Estimates, from a fitted model

# ML-estimated a lattice parameter [Å]; ML-estimated formation enthalpy [eV/atom]
Li2Mg5O15W3 [#186]: 5.17 -2.7
In3Ni4Si [#166]: 5.65 -0.32
SnH15C3Cl3O3 [P312]: 8.2 -0.58
Cs3Bi1.8Sb0.2Cl9 [#164]: 8.5 -1.6
HgO3Pt2 [#92]: 5.59 -0.50
Gd0.77Ce0.23Ni3 [#166]: 5.06 -0.37
Al7Cu3Lu [#167]: 8.3 -0.32
Sm2Ir6Ni3 [P-62m]: 6.07 -0.41